{"compound": "glassy Sn-Te (40 at.% Te, balance Sn)", "method": "ML-r2SCAN+rVV10", "remark": "a learned potential made the glass", "volumetric mass density [g/cm^3]": 5.98}
{"compound": "glassy Zr₀.₅₃Ta₀.₂₈La₀.₁₉O₂.₀₄", "method": "ML-r2SCAN+rVV10", "remark": "a learned potential made the glass", "volumetric mass density [g/cm^3]": 6.48}
{"compound": "melt-quenched amorphous Ti₀.₈₂Si₀.₁As₀.₀₈", "method": "ML-r2SCAN+rVV10", "remark": "a learned potential made the glass", "volumetric mass density [g/cm^3]": 4.63}
{"compound": "amorphous Sn49Mo18Hf17Zr16 oxide", "method": "ML-r2SCAN+rVV10", "remark": "a learned potential made the glass", "volumetric mass density [g/cm^3]": 6.64}
{"compound": "melt-quenched amorphous Sb₀.₂₉Ga₀.₂₇In₀.₂₃Zr₀.₂₁", "method": "ML-r2SCAN+rVV10", "remark": "a learned potential made the glass", "volumetric mass density [g/cm^3]": 6.61}
{"compound": "glassy Ti₀.₆₇Nb₀.₃₃O₂.₁₇", "method": "ML-r2SCAN+rVV10", "remark": "a learned potential made the glass", "volumetric mass density [g/cm^3]": 4.17}
{"compound": "glassy Se₀.₄₁Sb₀.₃₁S₀.₂₈", "method": "ML-r2SCAN+rVV10", "remark": "a learned potential made the glass", "volumetric mass density [g/cm^3]": 4.56}
{"compound": "amorphous Al51W22B21Ca6 oxide", "method": "ML-r2SCAN+rVV10", "remark": "a learned potential made the glass", "volumetric mass density [g/cm^3]": 3.95}
{"compound": "glassy Si₀.₄₉Na₀.₃₅Nb₀.₁B₀.₀₆O₁.₄₉", "method": "ML-r2SCAN+rVV10", "remark": "a learned potential made the glass", "volumetric mass density [g/cm^3]": 2.61}
{"compound": "melt-quenched amorphous Co₀.₄₅Fe₀.₃₄Ta₀.₂₁", "method": "ML-r2SCAN", "remark": "a learned potential made the glass", "volumetric mass density [g/cm^3]": 10.98}
{"compound": "amorphous Ti54Ir35Sr11 oxide", "method": "ML-r2SCAN+rVV10", "remark": "a learned potential made the glass", "volumetric mass density [g/cm^3]": 5.79}
{"compound": "amorphous Co34Fe41Ta25", "method": "ML-r2SCAN", "remark": "a learned potential made the glass", "volumetric mass density [g/cm^3]": 11.31}
{"compound": "glassy P₀.₆₄Sn₀.₃Al₀.₀₆O₂.₂₉", "method": "ML-r2SCAN+rVV10", "remark": "a learned potential made the glass", "volumetric mass density [g/cm^3]": 3.58}
{"compound": "glassy Ta₀.₇₃Nb₀.₂₂Y₀.₀₅O₂.₄₅", "method": "ML-r2SCAN+rVV10", "remark": "a learned potential made the glass", "volumetric mass density [g/cm^3]": 6.66}
{"compound": "glassy Ga₀.₅Si₀.₅O₁.₇₅", "method": "ML-r2SCAN+rVV10", "remark": "a learned potential made the glass", "volumetric mass density [g/cm^3]": 3.38}
{"compound": "amorphous Si53Al32B15 oxynitride with 41% N", "method": "ML-r2SCAN+rVV10", "remark": "a learned potential made the glass", "volumetric mass density [g/cm^3]": 2.73}